Properties predicted by machine learning for materials that may not exist (not calculations).

[ML-r²SCAN] orthorhombic SrCaGe4O10 [Fmmm, #69]: direction-averaged phonon thermal conductivity of the isotopically pure crystal at room temperature from the Boltzmann transport equation with r2SCAN = 4.3 W/m·K
[ML-r²SCAN] Ba9Si3Bi2O18 [P63mc]: direction-averaged phonon thermal conductivity of the isotopically pure crystal at room temperature from the Boltzmann transport equation with r2SCAN = 0.78 W/m·K
[ML-r2SCAN+rVV10] rhombohedral BaMgTe4As2Se4 [R3m, #160], T/K = 300: monoisotopic lattice thermal conductivity = 0.49 W/m·K
[ML-r²SCAN] trigonal Sr3In3Ge2SbO14 [P321, #150], T/K = 300: monoisotopic lattice thermal conductivity = 1.08 W/m·K
[ML-r2SCAN+U] triclinic CaCu(CO3)2 [P1, #1], T/K = 300: monoisotopic lattice thermal conductivity = 2.62 W/m·K
[ML-r2SCAN+rVV10] rhombohedral K3CaY3Te7 [R3m, #160]: direction-averaged phonon thermal conductivity of the isotopically pure crystal at room temperature from the Boltzmann transport equation with r2SCAN = 2.32 W/m·K
[ML-r²SCAN] LiCu3ZrSe4 [P-43m], temperature: 300: direction-averaged phonon thermal conductivity of the isotopically pure crystal at room temperature from the Boltzmann transport equation with r2SCAN = 2.81 W/m·K
[ML-r²SCAN] cubic MgNi2O6 [Pa-3, #205], T/K = 300: monoisotopic lattice thermal conductivity = 21.7 W/m·K